## (102)-oriented Y<sub>8</sub>Sc<sub>23</sub>VO<sub>48</sub> surface (P2, #3), from the bulk band edges
ML-r²SCAN results
ionization energy: 4.21 eV

## Li8Fe4O11 (P1), (010) surface, from the bulk band edges
ML-HSE06 results
ionization energy: 5.37 eV